| Compound | Symmetry | Theory | Plasma frequency [eV] |
|---|---|---|---|
| La4Mg2Sc3FeSi7 | R3m | ML-DFT-r2SCAN | 1.2 |
| Ti6N | R-3 | ML-DFT-r2SCAN | 2.2 |
| ZrPd3P2 | P63/mmc | ML-DFT-r2SCAN | 3.6 |
| Mg3Ni2Al | Fd-3m | ML-DFT-r2SCAN | 4.0 |
| Tm3Sc4ZnAgAu12 | C2 | ML-DFT-r2SCAN | 3.7 |
| ordered BaMgSn0.5Si0.5 | P4mm | ML-DFT-r2SCAN | 0.9 |
| RhPt3Si2 | P-4m2 | ML-DFT-r2SCAN | 5.8 |
| Y3MgSn2 | Pmn21 | ML-DFT-r2SCAN | 2.2 |
| Sr2Ni3PtP4 | P-4m2 | ML-DFT-r2SCAN | 3.9 |
| Y5Mg6Zn5Ag2Rh4 | P4/mmm | ML-DFT-r2SCAN | 3.9 |
| Co5Ir4 | I4/mmm | ML-DFT-r2SCAN | 4.5 |
| Nb4InNi3Rh6W9Au10 | P-4m2 | ML-DFT-r2SCAN | 3.2 |